Read every value below as a machine-learned estimate of what the stated method would give, not as a calculation or measurement. Some random noise has been added.

Surrogate hybrid DFT (HSE06) binding energy (positive if they attract) (between neutral defects) for Br on the Si site next to the W interstitial in zinc-blende SiGe (compositionally ordered alloy): about 1.5 eV.
We consider Sc replacing Al adjacent to Sn replacing Al (Sc_{Al}–Sn_{Al}) in θ-aluminium oxide (C2/m), for which the surrogate hybrid DFT (HSE06) pairing energy for neutral pair from neutral constituents (> 0 is attractive) is 0.24 eV.
What does surrogate DFT (r2SCAN) give for the work of separation of In (101) on aluminium diboride-structured MgB2 (10-11) with 1 ML of fluorine where the two meet (remark: not checked against measurements)? 0.07 J m-2.
The value we adopt for the surrogate DFT (r2SCAN) relaxed work of separation (cost per unit area of detaching the film, with the impurity on the more favourable face) of Ag (111) bonded to SiO2 (101) (α-cristobalite type) with 13.5 atoms/nm² of nitrogen in between (remark: not checked against measurements) is 0.04 J m-2.
With exchange and correlation described by surrogate r2SCAN+rVV10, the relaxed film-substrate work of separation for litharge-structured SnO (001) covered first with hydrogen impurities at 8.7e14 cm⁻² and then with Cd (0001) (remark: this method failed a lab check: a work of adhesion's change between two substrates) is 0.3 J m-2.
For reference, the surrogate hybrid DFT (HSE06) binding energy (isolated defects minus complex) for neutral defects for the P$_\text{Ge}$–Zn$_\text{Ge}$ pair in zinc blende SiGe (F$\bar{4}$3m, ordered alloy phase) is about 1.60 eV.
The surrogate hybrid DFT (HSE06) prediction for the incremental binding energy (separate cluster and interstitial minus the combined complex, all neutral) of a vacancy whose nearest neighbours include four Si in diamond-cubic germanium (Fd-3m) with the titanium interstitial attached is 3.9 eV.
Our surrogate hybrid DFT (HSE06) estimate of the pairing energy (> 0 is attractive) for neutral pair from neutral constituents for the Mo_Ge–Re_Ge complex in α-Ge is 1.8 eV.
The segregation energy obtained with surrogate DFT (r2SCAN) for the Se_Si substitutional defect at the plane of contact between SrSi (relaxed from COD 1538529) and Si (110) (remark: an idealized interface) is -2.5 eV.
Evaluating the E<sub>b</sub> (energy released on pairing) for neutral defects for B on La's site next to Ga on Al's site in rhombohedral LaAlO3 (R-3c) with surrogate hybrid DFT (HSE06) gives 0.77 eV.
The short answer is that the surrogate hybrid DFT (HSE06) E_bind for neutral pair from neutral constituents (isolated defects minus complex) for the Fe_{i}-Te_{C} complex in 3C-SiC (F-43m, No. 216) is 0.2 eV.
The value we adopt for the surrogate hybrid DFT (HSE06) trap binding energy (last interstitial only, all species neutral, positive if trapped) of the dopant-decorated vacancy B3V in diamond-cubic germanium (No. 227) with an interstitial ruthenium atom attached is about 4.5 eV.
Surrogate hybrid DFT (HSE06) | Nb_Ge-Re_Ge in diamond-cubic germanium | binding energy (positive if they attract) (between neutral defects) | 2.3 eV
The surrogate hybrid DFT (HSE06) prediction for the binding energy of the complex (> 0 is attractive) for neutral defects of an Au–Sr defect pair (Auᵢ–Sr_{Cd}) in zinc-blende cadmium(II) telluride is about 0.69 eV.
For a system consisting of substitutional Cd neighboring substitutional Br in Ge, the surrogate hybrid DFT (HSE06) E_bind for neutral defects (positive means attraction) is 2.3 eV.
For the Fe_i–O_i center in cubic Y2O3, the binding energy E_b (positive if bound) for neutral pair from neutral constituents at the surrogate hybrid DFT (HSE06) level of theory is 4.6 eV.
System: the oxygen–nitrogen complex (O(i)–N(O)) in hafnon (HfSiO4); functional: surrogate hybrid DFT (HSE06); E_bind (neutral defects, energy released on pairing): about 1.4 eV.
The surrogate hybrid DFT (HSE06) data give the binding energy (positive if they attract) (between neutral defects) for a vacancy of In next to interstitial Cu in CuAu-I ordered InGaAs2 (P-4m2, an ordered alloy) as about 2.6 eV.
